Estimates, from a fitted model

In contrast, GeAl3SbTe7 has an ML-estimated lattice thermal conductivity of 1.59 W/(m K).
The ML-estimated lattice thermal conductivity of YbBe2Sb2 is 6.1 W/(m K) at ambient temperature.
Recall: the ML-estimated lattice thermal conductivity of K1.25Bi7.25Pb3.5Se14.25S0.75 is 0.72 W/(m K).
% Ba3TaPt2O9: ML-estimated lattice thermal conductivity = 1.11 W/(m K)
In addition, the ML-estimated phonon thermal conductivity of DySiS3 is 2.14 W m⁻¹ K⁻¹.
For TaIn4S5, the room-temperature ML-estimated lattice thermal conductivity is 2.07 W m⁻¹ K⁻¹.
# room-temperature ML-estimated lattice thermal conductivity for Ti4NSb2
value = '7.5 W/(m K)'